Mg₁₃Al₂O₁₆ (R3̄m, rhombohedral), temperature: 300 K / ML-DFT (r2SCAN) / median mean free path (MFP) of heat-conducting phonons: 40 nm